Properties predicted by machine learning for possibly hypothetical materials.

With ML-r2SCAN+rVV10, we obtain for a-Si0.38B0.33P0.24Al0.05O1.93 (remark: a learned potential made the glass) a density of 2.2 g/cm3.